Formula, Space group, Method, Result
monoclinic Y6Ga2CTe3, "C2/m, monoclinic", ML-r2SCAN+rVV10, free-carrier plasma frequency 2.08 eV
tetragonal Y3Zn2Si2Ni4B3, "I-4m2, tetragonal", ML-DFT (r2SCAN), free-carrier plasma frequency 3.65 eV
trigonal Ca-Mg-Ga compound Ca2MgGa6, "P-3m1, trigonal", ML-DFT (r2SCAN), free-carrier plasma frequency 5.10 eV
tetragonal TaCo2B2 (tantalum cobalt boride), "I4/mmm, tetragonal", ML-DFT (r2SCAN), free-carrier plasma frequency 5.54 eV
Y8Sc5Al35Au16, Cm, "ML-r2SCAN, from the Fermi surface", ⟨ω_p⟩ 2.77 eV
tetragonal Mg-Mn-Co compound MgMnCo, "P4mm, tetragonal", ML-DFT (r2SCAN), free-carrier plasma frequency 3.33 eV
monoclinic K4Mg2Al3Cu3Te12, "P2/m, monoclinic", ML-r2SCAN+rVV10, free-carrier plasma frequency 1.65 eV
monoclinic Y-Cu-In compound Y3CuIn3, "C2/m, monoclinic", ML-DFT (r2SCAN), free-carrier plasma frequency 2.49 eV
trigonal ZrIn2NiAgPt15, "P31m, trigonal", ML-DFT (r2SCAN), free-carrier plasma frequency 3.49 eV
cubic Tb3LuGaCoC2, "Pm-3m, cubic", ML-DFT (r2SCAN), free-carrier plasma frequency 2.13 eV
monoclinic Pt-Ga-Al compound PtGa5Al4, "C2/m, monoclinic", ML-DFT (r2SCAN), free-carrier plasma frequency 5.81 eV
trigonal Cu2MnWTe5 (copper manganese tungsten telluride), "P3, trigonal", ML-DFT (r2SCAN), free-carrier plasma frequency 1.35 eV
tetragonal Er2Cr3Ge5 (erbium chromium germanide), "P4/mnc, tetragonal", ML-DFT (r2SCAN), free-carrier plasma frequency 1.74 eV
Li2YTe4, I-42d, ML-r2SCAN+rVV10, free-carrier plasma frequency 3.69 eV
tetragonal Fe-Rh-Sn compound Fe3Rh4Sn, "P4/mmm, tetragonal", ML-DFT (r2SCAN), free-carrier plasma frequency 4.26 eV
monoclinic Ti9Ga4Co2As12Ir6, "C2/m, monoclinic", ML-DFT (r2SCAN), free-carrier plasma frequency 1.78 eV
Pd4Cu3Au2, C2/m, ML-DFT (r2SCAN), free-carrier plasma frequency 5.31 eV
tetragonal V-Pt-Hg compound V4Pt3Hg2, "P4/nmm, tetragonal", ML-DFT (r2SCAN), free-carrier plasma frequency 3.30 eV
rhombohedral Pu4S (plutonium sulfide), "R-3m, rhombohedral", ML-DFT (r2SCAN), free-carrier plasma frequency 1.48 eV
LaNi4Zn, Cmmm, ML-DFT (r2SCAN), free-carrier plasma frequency 3.71 eV
rhombohedral Y-Ru-Cu compound Y6RuCu5, "R-3, rhombohedral", ML-DFT (r2SCAN), free-carrier plasma frequency 3.72 eV
orthorhombic Zr4Sb2AsP, "Pmmn, orthorhombic", ML-DFT (r2SCAN), free-carrier plasma frequency 2.90 eV
ScRhCuPt, P-3m1, ML-DFT (r2SCAN), free-carrier plasma frequency 4.04 eV
monoclinic Gd-Nb-Pd-Pt compound Gd2Nb3Pd10Pt5, "C2/c, monoclinic", ML-DFT (r2SCAN), free-carrier plasma frequency 2.60 eV